Machine-learning estimates, not calculations

[ML-r²SCAN+rVV10] R-3m RbSmSe2(10-11) on Pm-3m BaSnO3(100): work of separation = 0.84 J/m²
[ML-r²SCAN+rVV10] cubic BaS(100)/trigonal Ho2O2Se(0001) interface: work of separation = 0.49 J/m²